# A fitted model's guesses for known or invented materials (not simulated directly)

Q: What does ML-r²SCAN+rVV10 and r²SCAN give for OCl2 (space group No. 5)?
A: The frequency of the highest polar LO mode is 1178 1/cm.

Q: What does ML-r²SCAN+rVV10 and HSE06 give for copper(II) fluorosulfate (space group No. 2)?
A: The frequency of the highest polar LO mode is 1367 1/cm.

Task: estimate the ML-DFT-r2SCAN result for RbTlO2 (space group R-3m).
Answer: frequency of the highest polar LO mode 441 1/cm

Task: estimate the ML-r²SCAN+U and HSE06 result for BaCoSi4O10 (space group P21212).
Answer: frequency of the highest polar LO mode 1233 1/cm

Q: What does ML-r²SCAN+rVV10 and r²SCAN give for AgAlSnF6 (space group No. 8)?
A: The frequency of the highest polar LO mode is 687 1/cm.

Q: What does ML-r²SCAN and r²SCAN+rVV10 give for Ba9Bi6Te6Se4S8 (space group No. 146)?
A: The frequency of the highest polar LO mode is 284 1/cm.

Q: What does ML-r²SCAN+U and HSE06 give for CaMg2As8PbO24 (space group No. 3)?
A: The frequency of the highest polar LO mode is 1001 1/cm.

Task: estimate the ML-DFT-r2SCAN result for CdMg3S4 (space group No. 215).
Answer: frequency of the highest polar LO mode 409 1/cm